Estimated by a model fitted to DFT

formula; symmetry; system; theory; result
anatase (titanium dioxide); -; Ge-for-Ti substitution complexed with a Cu-for-Ti substitution; ML-estimated HSE; binding energy (> 0 is attractive) for (Cu(Ti)-Ge(Ti))′′′ formed from Cu(Ti)′′′ + Ge(Ti)× 0.13 eV
gallium antimonide; -; Nb-for-Ga substitution complexed with a Be-for-Ga substitution; surrogate HSE; binding energy (> 0 is attractive) for EF = Ev + Eg/2 0.02 eV
monoclinic zirconia; #14; vanadium interstitial migration, +5 charge state; ML-predicted r²SCAN; migration barrier 2 eV
hexagonal boron nitride; #194; Be interstitial migration, neutral; ML-estimated HSE; migration barrier 0.29 eV